Estimates, from a fitted model

Columns: ML-estimated characteristic Debye temperature [K]; ML-estimated shear modulus G [GPa]
MnGaCu2 is 300, 42.7
Tb3HfSb5 is 230, 41.2
YbTlRu4 is 230, 52
Cmcm YIn4Au is 200, 28.9
CuZn2TlS4 is 280, 27.8
Mo4RuSi3 is 460, 123
HoGe4Co is 350, 57
TaSnSe2 is 190, 26.1